Output of a DFT surrogate for known or invented materials (not first-principles results)

| Compound | Functional | Remark | Unrelaxed work of separation [J/m²] |
|---|---|---|---|
| CaTi deposited on a-HfSiO4 | ML-r²SCAN | a learned potential made the glass | 2.8 |